Estimates for ideal, clean interfaces

surrogate r2SCAN+rVV10 gives a film of R-3m Bi(01-12) on Fd-3m SrPd2(111) a work of separation of 1.5 J m-2. surrogate r2SCAN+rVV10 gives Fd-3m C(100) on Pm-3m KTaO3(100) a work of separation of 0.99 J m-2. surrogate r2SCAN+rVV10 predicts that the Ce(111)–zircon-type ScPO4(100) interface (remark: this method failed a lab check: a work of adhesion's change between two substrates) has a work of separation of 1.23 J m-2. surrogate r2SCAN+rVV10 gives a film of Cmcm FeAl6(100) on Pnma CaTiO3(100) (remark: this method failed a lab check: work of separation) a work of separation of 1.53 J m-2. surrogate r2SCAN+rVV10 gives R-3m CdCl2(0001) on F-43m AlP(111)A a work of separation of 0.4 J m-2. surrogate r2SCAN+rVV10 predicts that a film of Immm V3B4(001) on Im-3m Cr(110) has a work of separation of 4.58 J m-2. surrogate r2SCAN+rVV10 gives a film of P63/mmc Be(0001) on Pm-3m ZrRh3(100) a work of separation of 4.84 J m-2. surrogate r2SCAN+rVV10 gives a film of Fm-3m ZrN(100) on F-43m YNiSb(100) (remark: this method failed a lab check: work of separation) a work of separation of 2.06 J m-2. surrogate r2SCAN+rVV10 gives a film of Pm-3m TiIr3(110) on Fm-3m NiSi2(110) a work of separation of 4.83 J m-2. surrogate r2SCAN+rVV10 predicts that Im-3m Fe(110) on I41/amd Mo2N(100) has a work of separation of 4.08 J m-2. surrogate r2SCAN+rVV10 gives a film of Immm Rb2PtS2(011) on F-43m BN(110) a work of separation of 0.49 J m-2. surrogate r2SCAN+rVV10 gives a film of Pmmn TaNi3(001) on R-3c Ti2O3(0001) a work of separation of 2.65 J m-2. surrogate r2SCAN+rVV10 predicts that a film of Pm-3m FeCo(110) on R-3 CaSnO3(10-14) (remark: this method failed a lab check: work of separation) has a work of separation of 1.88 J m-2. surrogate r2SCAN+rVV10 gives P6/mmm YSi2(10-11) on P63/mmc Ti2AlC(0001) a work of separation of 3.55 J m-2. surrogate r2SCAN+rVV10 predicts that Cmce CoGe2(111) on Fdd2 Ba3P4(010) (remark: this method failed a lab check: work of separation) has a work of separation of 1.39 J m-2. surrogate r2SCAN+rVV10 predicts that a film of Fm-3m Ir(110) on Pm-3m BaMoO3(111) has a work of separation of 4.02 J m-2.